Estimated by a model fitted to DFT

We ran ML-estimated HSE06 on the Mg–Ni complex (Mg_Hf–Niᵢ) in o-hafnia (No. 29) and found that its E_bind for (Mg_Hf–Niᵢ)²⁻ formed from Mg_Hf²⁻ + Niᵢ⁰ (positive = bound) is 0.6 eV.
When the In–Y complex (In_Al–Y_Al) in corundum (aluminum oxide) is calculated with estimated HSE06 (remark: shallow levels aren't counted), the (0/2−) charge transition level below the CBM is 0.61 eV.
We ran estimated HSE06 on the Be–N complex (Be_Si–Nᵢ) in 4H-silicon carbide (remark: shallow levels aren't counted) and found that its (−/2−) charge transition level below the CBM is 0.56 eV.